Output of a DFT surrogate (not calculations).

At the ML-r2SCAN+rVV10 with HSE06 band edges level, the ZrSi2(021)/Cu3TaS4(110) interface (remark: this method failed a lab check) shows a Schottky barrier to the valence band of 1.5 eV.
At the ML-r2SCAN+rVV10 with HSE06 band edges level, the Ti5Si4(101)/Te(10-10) interface (remark: this method failed a lab check) shows a Schottky barrier to the valence band of 0.0 eV.